| crystal | space group | system | theory | remark | result |
|---|---|---|---|---|---|
| In4As3S (201) surface | Cmmm, no. 65 | - | ML-r2SCAN meta-GGA | - | surface energy 0.37 J/m² |
| Mo (molybdenum) | - | single gold impurity atom | ML-r2SCAN meta-GGA | - | heat of solution from its element 1.25 eV |
| Nb2SbFe3 (20-21) surface | P63/mmc, no. 194 | - | ML-r2SCAN meta-GGA | - | surface energy 1.97 J/m² |
| Pm-3m ScAl3(100) on Fd-3m Si(111), fit 2 | - | - | ML-r2SCAN+rVV10 with HSE06 band edges | this method failed a lab check | electron barrier 0.42 eV |
| non-crystalline As13Sb11Te76 | - | - | ML-r2SCAN+rVV10 | a learned potential made the glass | Young's modulus 19.9 GPa |
| Co(0001) on In2O3(0001) (corundum structure) | - | - | ML-r2SCAN+rVV10 | this method failed a lab check | work of separation 1.44 J/m² |
| Al4Mg4Cd3Te12 | P1, no. 1 | - | ML-r2SCAN meta-GGA | - | formation energy -0.68 eV per atom |
| Tl2CdCl4 | Imma | - | ML-r2SCAN meta-GGA | - | electronic permittivity by r2SCAN 3.73 |
| Ga2AlAs2P | P63mc, no. 186 | point defect V_Al, optimal growth conditions for forming the defect | ML-r2SCAN with HSE06 band edges | further charges may be stable | formation energy with Fermi level in mid gap 2.58 eV |
| monolayer SnSe supported on Pt3Sn(111) | - | - | ML-r2SCAN+rVV10 with HSE06 band edges | this method failed a lab check | electron barrier 0.91 eV |
| non-crystalline Ba0.52Al0.48O0.607N0.422 | - | - | ML-r2SCAN with HSE06's shift | a learned potential made the glass; this method failed a lab check | predicted Tauc gap 2.91 eV |
| Fm-3m SrCl2(111) on Fd-3m Si(100) | - | - | ML-r2SCAN+rVV10 with HSE06 band edges | - | valence offset (film less substrate) -3.65 eV |